* Cu2ZnSiTeSe3 (No. 8): ML-r²SCAN hole mass 0.56 m_e
* Cr3Ti/a-SiO2 interface: ML-r²SCAN (remark: a learned potential made the glass; this method failed a lab check) effective work function 3.86 eV
* monolayer Bi2Te3 on Ru(0001): ML-r2SCAN+rVV10 unrelaxed work of separation 1.90 J/m²
* Zn8H20N4P2S2 (No. 14): ML-r2SCAN+rVV10 electron effective mass 0.49 electron masses
* Mn4Zn9Ga3 (No. 194): ML-r²SCAN estimated band gap 0.00 eV
* P4/mmm Sr2Nb5O9(001) on R-3 BaSnF6(01-12): ML-r2SCAN+rVV10 with HSE06 band edges (remark: this method failed a lab check) electron barrier 0.74 eV
* Mn2Co7Si3 (010) (No. 63): ML-r²SCAN adsorption energy of H by r2SCAN -0.61 eV
* Mg3SrO4 (010) (No. 31): ML-RPBE adsorption energy of H by RPBE 0.40 eV
* (H3O)Cd(HCl)BrClF (C2/m): ML-HSE estimated band gap 4.44 eV
* Sm2Ti2O5S2 (I4/mmm), V on Ti's site: ML-r2SCAN with HSE06 band edges (remark: further charges may be stable; 4f levels left out) transition level above valence band (0/-1) 1.18 eV
* CaAu5/GaN (000-1) metal-semiconductor junction: ML-r2SCAN with HSE06 band edges (remark: this method failed a lab check) electron barrier 0.74 eV
* ZnWO4 (No. 13), point defect v(O)⁰, O-rich: ML-r2SCAN+U formation energy 5.13 eV
* VMn2 (10-10) (No. 194): ML-r²SCAN work function 4.15 eV
* CaB4O7 (No. 63): ML-evGW0 estimated band gap 10.80 eV
* Pnma Ca2SiO4(010) on Fm-3m LiCl(100): ML-r2SCAN+rVV10 with HSE06 band edges valence offset (film less substrate) 0.54 eV
* V solute in hcp Co at 600 K: ML-r²SCAN free energy of segregation to grain boundaries -0.16 eV